Within ML-r2SCAN, SrCuPt2Pd2 [P-3m1] is found to have a density of 11.6 g/cm³.
Within ML-r2SCAN, Sr10Zn2CoRu3 [Imm2] is found to have a Young's modulus of 33.1 GPa.
Within ML-r2SCAN, Sc3Pd5Al [P6_3/mcm] is found to have a reflectance (550 nm) of 43.8 %.
Ba3MnAg2Sn3IrRu [P-3] was studied in ML-r2SCAN, where its lowest plasma frequency equals 1.12 eV.
Within ML-r2SCAN with HSE06 band edges, Cl on O's site in YInO3 [P63cm] (remark: further charges may be stable) is found to have a transition level below conduction band (0/-1) of 0.02 eV.
NbMnRh2 [P4/mmm] was studied in ML-r2SCAN, where its resistivity times mean free path equals 11.9 ×10⁻¹⁶ Ω m².
Within ML-r2SCAN+rVV10, CaAg(001) (Cmcm) on GaN(10-10) (P6_3mc), lattice match 2 is found to have a shortest distance across of 2.27 Å.
Within ML-r2SCAN, EuNi2P3 [Cmcm] is found to have a reflectance (550 nm) of 47.3 %.